crystal; symmetry; system; method; remark; result
BeSnSb2; I-42d, #122; substitutional vanadium impurity at the Be site, at the defect's most favorable μ limit; ML-r2SCAN with HSE06 band edges; further charges may be stable; defect formation energy at mid-gap 1.45 eV
Li2TeO4; Pnma, #62; Li-on-Te antisite defect (Li_Te); an ML model of the study of a defect (r2SCAN, against HSE06's band edges, with one trapped carrier's self-interaction removed); further charges may be stable; formation energy of the defect with the Fermi level at mid-gap, under growth conditions that favour it 5.04 eV
Mg2PbSiP4; I-4, #82; Si-on-Pb antisite defect (Si_Pb), at the defect's most favorable μ limit; ML-r2SCAN with HSE06 band edges; further charges may be stable; defect formation energy at mid-gap 0.21 eV
GaAlN2; Pna2_1, #33; H interstitial (H_i); an ML model of the study of a defect (r2SCAN, against HSE06's band edges); further charges may be stable; formation energy of the defect with the Fermi level at mid-gap, under growth conditions that favour it 2.13 eV
NaZn4AuSc2O8; R-3m, #166; missing O atom (v_O), at the defect's most favorable μ limit; ML-r2SCAN with HSE06 band edges; further charges may be stable; defect formation energy at mid-gap 3.36 eV
PtSi2O6; P21/c; In on Pt's site; an ML model of the study of a defect (r2SCAN+rVV10, against HSE06's band edges); further charges may be stable; formation energy of the defect with the Fermi level at mid-gap, under growth conditions that favour it 0.93 eV
CdMgSi2P4; I-4; Li on Mg's site, in the growth that favours it most; ML-r2SCAN with HSE06 band edges; further charges may be stable; defect formation energy at mid-gap 0.46 eV
Ba4Te3Se; Pmm2; Ba vacancy, in the growth that favours it most; ML-r2SCAN+rVV10 with HSE06 band edges; further charges may be stable; defect formation energy at mid-gap 1.50 eV
stannite-type Cu2ZnSnS4; -; Zn-on-Cu antisite defect (Zn_Cu), at the defect's most favorable μ limit; ML-r2SCAN with HSE06 band edges; further charges may be stable; defect formation energy at mid-gap 0.38 eV
GaAs; F-43m, #216; missing Ga atom (v_Ga), at the defect's most favorable μ limit; ML-r2SCAN+rVV10 with HSE06 band edges; further charges may be stable; defect formation energy at mid-gap 2.28 eV
InOCl; Pmmn, #59; native Cl interstitial (Cl_i), at the defect's most favorable μ limit; ML-r2SCAN+rVV10 with HSE06 band edges; further charges may be stable; defect formation energy at mid-gap 2.01 eV
Ba2Sc2Se5; Ima2, #46; native Se interstitial (Se_i); an ML model of the study of a defect (r2SCAN, against HSE06's band edges, with one trapped carrier's self-interaction removed); further charges may be stable; formation energy of the defect with the Fermi level at mid-gap, under growth conditions that favour it 0.37 eV